ML-r2SCAN+rVV10 predicts that the cubic Fe(110)/cubic ScPtSb(110) interface has a shortest distance across of 2.53 Å.